According to ML-r2SCAN+rVV10 with HSE06 band edges, Fm-3m Al(100) on Pnma BaCO3(101) (remark: this method failed a lab check) has an electron barrier height of 2.21 eV. According to ML-r2SCAN+rVV10 with HSE06 band edges, a cubic Ti3InN(111)/cubic CaF2(111) stack (remark: this method failed a lab check) has an electron barrier height of 2.43 eV. At the ML-r2SCAN+rVV10 with HSE06 band edges level, a hexagonal Pd2Si(0001)/hexagonal CaAgP(10-10) stack (remark: this method failed a lab check) shows an electron barrier height of 0.13 eV. According to ML-r2SCAN+rVV10 with HSE06 band edges, I4/mmm TiAl3(101) on Fm-3m MgS(100), fit 2 (remark: this method failed a lab check) has an electron barrier height of 0.91 eV. According to ML-r2SCAN+rVV10 with HSE06 band edges, a tetragonal ZrH2(112)/trigonal HfS2(0001) stack (remark: this method failed a lab check) has an electron barrier height of 0.25 eV. At the ML-r2SCAN+rVV10 with HSE06 band edges level, a cubic Cu(111)/monoclinic Lu2WO6(100) stack (remark: this method failed a lab check) shows an electron barrier height of 0.95 eV. According to ML-r2SCAN+rVV10 with HSE06 band edges, a cubic LuIr2(110)/cubic Na2Se(111) stack (remark: this method failed a lab check) has an electron barrier height of 0.35 eV. According to ML-r2SCAN+rVV10 with HSE06 band edges, an orthorhombic IrSi(101)/hexagonal BaAgP(10-10) stack (remark: this method failed a lab check) has an electron barrier height of 0.70 eV. According to ML-r2SCAN+rVV10 with HSE06 band edges, a hexagonal CrSb(10-10)/GaSe(0001) (P63/mmc) stack (remark: this method failed a lab check) has an electron barrier height of 1.04 eV. At the ML-r2SCAN+rVV10 with HSE06 band edges level, Pm-3n W(100) on P21/c Ba2TiO4(010) (remark: this method failed a lab check) shows an electron barrier height of 2.07 eV. At the ML-r2SCAN+rVV10 with HSE06 band edges level, a hexagonal TiB2(10-12)/cubic NbRuSb(100) stack (remark: this method failed a lab check) shows an electron barrier height of 0.33 eV. According to ML-r2SCAN+rVV10 with HSE06 band edges, a hexagonal TaB2(10-12)/cubic PoO2(111) stack (remark: this method failed a lab check) has an electron barrier height of -0.20 eV.